Approximate values: calculated results with some random noise added.

For F on O's site next to N on O's site in rutile GeO2 (P42/mnm) (remark: F_O–N_O(+4) may not be converged), we find the approximate PBE0 ε(4+/+) − Ev to be about 1.11 eV.
Our approximate hybrid DFT (HSE06) estimate of the binding energy Eb (neutral defects, positive means attraction) for the nitrogen–copper complex (N_As–Cu_Ga) in AsGa is 0.19 eV.
At the approximate hybrid DFT (HSE06) level, the metastable ε(2+/+) − Ev for the yttrium–nitrogen complex (Y_Zr–N_O) in monoclinic O2Zr is 1.70 eV.
Result for Br_i migration in C (Fd-3m, diamond-cubic, singly negative) (remark: r2SCAN's barrier changed by +0.36 eV from the smaller supercell to the larger, so it may not be converged in the cell's size), approximate hybrid DFT (HSE06) level, 3D migration barrier: 5.39 eV.
As for the oxygen–lanthanum complex (O_i–La_Al) in corundum (Al2O3), the binding energy Eb (La_Al (q = +1) + O_i (q = +1) ⇌ (La_Al–O_i) (q = +2), positive means attraction) with approximate PBE0 comes out at about 0.39 eV.
In approximate HSE06 + SOC, the CBM of Hg0.5Zn0.0625Mg0.4375Te relative to CdTe associated with CdTe/Hg0.5Zn0.0625Mg0.4375Te on CdTe(110) is -0.20 eV.
Question: For the vacancy–magnesium complex (V_O–Mg_Hf) in monoclinic HfO2, what is the metastable donor ionization energy (+/0) in approximate hybrid DFT (HSE06)? Answer: 5.01 eV.
The ε(-/2-) − Ev for Ge on Si's site next to interstitial O in alpha-quartz SiO2 (P3221), according to approximate hybrid DFT (HSE06), is about 4.11 eV.
If you need the binding energy Eb (B_Ge (q = -1) + Sb_Si (q = +1) ⇌ (B_Ge–Sb_Si) (q = 0), positive means attraction) for the antimony–boron complex (Sb_Si–B_Ge) in zinc-blende GeSi (ordered alloy phase), approximate hybrid DFT (HSE06) gives about 0.02 eV.
We report the approximate PBE0 ε(3+/2+) − Ev for the vacancy–fluorine complex (V_O–F_O) in MgO as 2.05 eV.
The Em (3D, upper bound) for V_Ta-mediated Mn_Ta diffusion in NTa (P-6m2, WC-type), according to approximate DFT (r2SCAN), is about 4.37 eV.
For the binding energy Eb (Ge_Si (q = 0) + Hf_Si (q = 0) ⇌ (Ge_Si–Hf_Si) (q = 0), positive means attraction) of the hafnium–germanium complex (Hf_Si–Ge_Si) in beta-N4Si3 (P6_3/m), approximate hybrid DFT (HSE06) yields about 0.0 eV.
Our approximate hybrid DFT (HSE06) estimate of the binding energy Eb (H_i (q = -1) + H_i (q = +1) ⇌ (H_i–H_i) (q = 0), positive means attraction) for the hydrogen–hydrogen complex (H_i–H_i) in sapphire (Al2O3) is about 3.32 eV.
